Estimates, from a fitted model

Columns: ML-estimated fundamental gap [eV]; ML-estimated bulk modulus [gigapascals]; ML-estimated melting temperature T_m [K]; ML-estimated formation enthalpy [eV per atom]; ML-estimated mean atomic volume [Å³]
Tl$_{2}$MnGeSe$_{4}$ is 1.5, 26.6, 930, -0.50, 27.2
Rb$_{9}$CeTe$_{6}$ is 2.2, 15.4, 1100, -1.3, 45.6
Ge0.58TePb0.42 is 0.47, 33.1, 830, -0.27, 30.2
GaN$_{0.91}$Sb$_{0.09}$ is 1.9, 173, 1900, -0.56, 12.62
K$_{5.2}$Rb$_{0.8}$CdTe$_{4}$ is 2.5, 16.2, 1100, -1.1, 40.1
K$_{2}$MgH$_{8}$O$_{6}$ is 6.1, 27.2, 620, -1.5, 9.80
ScSb$_{2}$O$_{4}$Cl is 2.6, 66, 1200, -2.2, 15.51
CsLuO$_{2}$ is 4.6, 90, 2000, -3.0, 17.72
Rb$_{2}$SeW$_{3}$S$_{12}$ is 1.9, 18.0, 880, -0.66, 25.5
LiZn$_{2}$InSe$_{4}$ is 2.5, 47.6, 1300, -0.9, 24.2
Eu$_{2}$Si$_{0.6}$C$_{0.4}$O$_{4}$ is 2.5, 90, 1700, -3.1, 14.53
Ba$_{3}$Sm$_{2}$P$_{2.4}$Ta$_{1.6}$S$_{16}$ is 2.5, 35.7, 1400, -1.5, 24.7
BaSn$_{0.98}$Si$_{0.02}$S$_{3}$ is 1.8, 49.4, 1300, -1.4, 25.0
SrK$_{0.25}$Na$_{0.75}$B$_{5}$O$_{9}$ is 4.7, 42.6, 1100, -2.8, 11.55
CrAsSe4 is 0.74, 28.9, 910, -0.34, 22.9
Cs2AgBi0.47Sb0.53Br6 is 2.1, 22.9, 810, -1.2, 36.0
Hg0.9352Tb0.0546Sm0.0136Te0.9966 is 0.44, 42.2, 870, -0.27, 32.0
Ag$_{0.97}$Cu$_{0.03}$P$_{2}$ is 1.4, 67, 1000, -0.07, 18.89
CaBi$_{2}$Cl$_{8}$ is 3.5, 22.0, 660, -1.5, 28.0
RbCsO is 2.0, 21.7, 800, -1.2, 28.8
ZnPTe$_{3}$ is 1.4, 31.6, 850, -0.18, 28.5
Eu$_{3}$As$_{6}$N$_{8}$O$_{6}$ is 2.2, 70, 1200, -1.0, 14.27
As$_{3}$K$_{3}$O$_{10}$Pt$_{2}$ is 2.6, 39.7, 1000, -1.5, 16.03
GaAs0.99N0.01 is 1.3, 74, 1400, -0.40, 22.5